Estimated by a model fitted to DFT

wurtzite ZnO, Pt atom at an interstitial site [+2] / ML-estimated r2SCAN / diffusion barrier 1.16 eV
α-Al2O3, nearest-neighbour configuration of a single Si atom replacing Al and an interstitial N atom / ML-HSE06 (remark: shallow levels aren't counted) / transition level below conduction band (+4/+3) 8.05 eV
zinc-blende GaP, Cl at a site normally held by P directly beside Mg substituting for Ga / ML-HSE06 / neutral-state association energy 2.57 eV
zinc-blende GaAs (F-43m), nearest-neighbor pair of a N atom at an interstitial site and Zn in place of one Ga atom / surrogate HSE06 / E_B (neutral) 0.94 eV
quartz (SiO2) (P3221), complex of a F_i interstitial and a Fe_i interstitial / surrogate HSE06 / fixed-charge binding energy for F_i(-1) + Fe_i(0) → F_i–Fe_i(-1) 0.44 eV
MgO (Fm-3m), 1NN complex of Cl at a site normally held by O with a single Cu atom replacing Mg / surrogate HSE06 / binding energy for E_F pinned at the conduction band's bottom 1.3 eV
wurtzite GaN, nearest-neighbour configuration of the Re-on-Ga substitution and Ti at a site normally held by Ga / ML-predicted HSE06 / energy released by the reaction Re_Ga(-1) + Ti_Ga(0) → Re_Ga–Ti_Ga(-1) 0.58 eV
silicon, interstitial Fe next to interstitial Na / estimated HSE06 / binding energy with the Fermi level at mid-gap -0.01 eV
rhombohedral LaAlO3, nitrogen atom occupying an oxygen site next to a nickel interstitial / estimated HSE06 (remark: shallow levels aren't counted) / ε(+7/+5) referenced to the valence band edge 0.35 eV
SiC, vacancy-mediated Cd_Si (V_Si partner) carrying total charge -2, 4H / estimated HSE06 / migration enthalpy 3.6 eV
HfZrO4 (Pc), substitutional manganese on the zirconium sublattice beside a Cd_Hf substitution, an ordered alloy / ML-predicted HSE06 / binding energy in the neutral charge state 0.77 eV
zinc-blende GaSb, Mo atom at an interstitial site in charge state 0 / surrogate r2SCAN / energy barrier for diffusion (excluding formation) 1.16 eV
h-BN (P63/mmc), complex of Ag in place of one B atom and Be substituting for B / ML-predicted HSE06 (remark: shallow levels aren't counted) / +1/0 thermodynamic level (from VBM) 0.55 eV
GeO2 (P3121), Pd_i carrying total charge +3, α-quartz / surrogate HSE06 / energy barrier for diffusion (excluding formation) 0.76 eV
beta-Ga2O3 (C2/m), nearest-neighbor pair of a Cl interstitial and a Sc_Ga substitution / ML-predicted HSE06 / binding energy, neutral complex from neutral partners 0.37 eV
zinc-blende InP, O on P's site next to Ta on In's site / ML-HSE06 (remark: shallow levels aren't counted) / ε(+2/+1) measured down from the conduction band edge 0.87 eV
bixbyite In2O3, nearest-neighbour pair of a single Ca atom replacing In and the Cu interstitial / ML-estimated HSE06 / charge-neutral pair binding energy 2.76 eV
germanium, complex of Ti at a Ge site and a Co_i interstitial / ML-HSE06 / binding energy (positive if they attract) (Fermi level at mid-gap) 0.23 eV
wurtzite AlN, substitutional C on the Al sublattice next to an extra, interstitial Li atom / surrogate HSE06 / binding energy of the pair in charge state 0 2.04 eV
monoclinic HfO2, Lu on Hf's site next to N on O's site / ML-HSE06 / binding energy (positive if they attract) (Lu_Hf(-1) + N_O(+5) → Lu_Hf–N_O(+4)) 1.4 eV
wurtzite BeO (P63mc), nearest-neighbor pair of a P_Be substitution and Li substituting for Be / ML-estimated HSE06 (remark: shallow levels aren't counted) / ε(0/-2) referenced to the valence band edge 7.14 eV
2H-WSe2, Sn_W-Te_Se complex / ML-estimated HSE06 (remark: shallow levels aren't counted) / (0/-1) level measured from the valence band maximum 0.32 eV
tetragonal SnO, Te_O-Na_i complex / surrogate HSE06 / neutral complex dissociation energy 0.19 eV
rutile SnO2, N-on-O substitution immediately neighbouring the Mg-on-Sn substitution / estimated HSE06 / binding energy (positive if they attract) (Mg_Sn(-1) + N_O(+4) → Mg_Sn–N_O(+3)) 4.15 eV